# Approximate values from a learned model for known or invented materials

When Ge5Sc18VZr2 (P4/mbm) is calculated with ML-r2SCAN, the estimated band gap E_g is 0.00 eV.